{"formula": "LuPO₄ (100) on top of BaGeO₃ (001)", "xc": "ML-r²SCAN+rVV10", "remark": "this method failed a lab check", "work of separation (WoS) [J m⁻²]": 0.98}
{"formula": "Fm-3m Ac(110) on Pm-3m SrTiO3(110), fit 2", "xc": "ML-r²SCAN+rVV10", "remark": "this method failed a lab check", "work of separation (WoS) [J m⁻²]": 2.01}
{"formula": "Fm-3m Al(111) on Fm-3m PtIn2(111)", "xc": "ML-r²SCAN+rVV10", "remark": "this method failed a lab check", "work of separation (WoS) [J m⁻²]": 1.61}
{"formula": "ZrAl₃ (001) on top of ScPt (111)", "xc": "ML-r²SCAN+rVV10", "remark": "this method failed a lab check", "work of separation (WoS) [J m⁻²]": 3.13}
{"formula": "Cu₂ZnGeTe₄ (100) on top of BaSnO₃ (110)", "xc": "ML-r²SCAN+rVV10", "remark": "this method failed a lab check", "work of separation (WoS) [J m⁻²]": 0.88}
{"formula": "CuCl (110) on top of PtS (110)", "xc": "ML-r²SCAN+rVV10", "remark": "this method failed a lab check", "work of separation (WoS) [J m⁻²]": 0.90}
{"formula": "CdCl₂ (0001) on top of BiTi₈O₇ (010)", "xc": "ML-r²SCAN+rVV10", "remark": "this method failed a lab check", "work of separation (WoS) [J m⁻²]": 0.51}
{"formula": "InAs (110) on top of trigonal SiO₂ (011̄1)", "xc": "ML-r²SCAN+rVV10", "remark": "this method failed a lab check", "work of separation (WoS) [J m⁻²]": 0.76}